Calculated results with some random noise added

* sapphire (Al2O3), Zn occupying one Al site in the first coordination shell of substitutional N on the O site: approximate HSE06 (remark: N_O–Zn_Al(+4) may not be converged; the host may rearrange around N_O–Zn_Al(+3)) thermodynamic +4/+3 level above the valence band 0.25 eV
* monoclinic HfO2, Sn_Hf-Ti_Hf complex: approximate HSE06 ε(-1/-3) above the valence band maximum 5.01 eV